The numbers that follow are not calculations or measurements: all are machine-learned estimates of what the specified method would give. Some random noise has been added.

With exchange and correlation described by ML-predicted DFT (r2SCAN), the segregation energy (best interface site versus semiconductor bulk, negative values favour pile-up) for interstitial O at the interface that Si(001) forms with Co (hcp) (remark: an idealized interface) is -0.9 eV.
Using ML-predicted DFT (r2SCAN), we find that the segregation energy (final minus initial energy as the dopant leaves the semiconductor interior for the best interface site) for one F atom in an interstitial position at the interface of Ge(001) with an overlayer of ScAs (remark: an idealized interface) is about -1.5 eV.
The best-site segregation energy (interface minus semiconductor interior) obtained with ML-predicted DFT (r2SCAN) for the TiOs/Si(111) interface with one Ge atom in place of a host Si atom (remark: an idealized interface) is about 0.2 eV.
Here the segregation energy (energy change on moving the dopant from inside the semiconductor to its most stable interface site) for an interstitial Ti atom where Hf2La2O7 meets Si(001) (remark: an idealized interface; a learned potential made the glass) is given by ML-predicted DFT (r2SCAN) as -1.7 eV.
[ML-predicted DFT (r2SCAN)] The interfacial segregation energy for a single Ge atom replacing Si where Sc0.9Al0.1O1.5 meets Si(001) (remark: an idealized interface; a learned potential made the glass) is about -0.1 eV.
The short answer is that the ML-predicted DFT (r2SCAN) interface segregation energy (lowest-energy interface site minus semiconductor bulk site) for B on a host lattice site at the Si(001) face beneath a layer of Nb4N5 (remark: an idealized interface) is -1.1 eV.
As for a single Ni interstitial at the interface of Mo (bcc) on Ge(110) (remark: an idealized interface), the segregation energy (negative when the best interface site is more stable than a site inside the semiconductor) with ML-predicted DFT (r2SCAN) comes out at -2.3 eV.
If you need the interface segregation energy (lowest-energy interface site minus semiconductor bulk site) for the F_i defect at the junction of NiGe and Si(001) (remark: an idealized interface), ML-predicted DFT (r2SCAN) gives -1.44 eV.
ML-predicted DFT (r2SCAN) predicts the segregation energy (best interface site versus semiconductor bulk, negative values favour pile-up) for one C atom in place of a host Si atom at the boundary between Si(111) and a film of Ni3Sn4 (relaxed from COD 2106093) (remark: an idealized interface) to be -0.6 eV.
Q: What is the ML-predicted DFT (r2SCAN) best-site segregation energy (interface minus semiconductor interior) for Au on Si(110) with a single Cr interstitial at the interface (remark: an idealized interface)? A: about -1.1 eV.
If you need the segregation energy (dopant energy at the best interface site minus that inside the semiconductor) for the Pt_i defect where C49-TiSi2 meets Ge(111) (remark: an idealized interface), ML-predicted DFT (r2SCAN) gives about -1.88 eV.
What does ML-predicted DFT (r2SCAN) give for the segregation energy per atom (most stable interface position minus a position inside the semiconductor) of interstitial Li at the boundary between SiGe(110) and a film of Nb (remark: an idealized interface)? -1.1 eV.
Turning to a single Al atom replacing Si at the buried interface of Pt7Cu-covered Si(110) (remark: an idealized interface), the ML-predicted DFT (r2SCAN) best-site segregation energy (interface minus semiconductor interior) amounts to -1.2 eV.
Estimated segregation energy per atom (most stable interface position minus a position inside the semiconductor) for Ta at an interstitial site at the Ir2Si (Co2Si type)/Ge(111) interface (remark: an idealized interface) (ML-predicted DFT (r2SCAN)): about -3.8 eV.
Result for the MoNi3/Si(110) interface with an interstitial Ta atom (remark: an idealized interface), ML-predicted DFT (r2SCAN) level, energy of segregation (dopant at the optimal interface site minus dopant in the semiconductor): about -3.23 eV.
Our ML-predicted DFT (r2SCAN) estimate of the energy of segregation (dopant at the optimal interface site minus dopant in the semiconductor) for one Pd atom in an interstitial position at the interface between Pb and SiGe(110) (remark: an idealized interface) is -1.7 eV.
As for a single Be atom replacing Si placed at the ZrH-on-Si(110) interface (remark: an idealized interface), the bulk-to-interface segregation energy with ML-predicted DFT (r2SCAN) comes out at -2.3 eV.
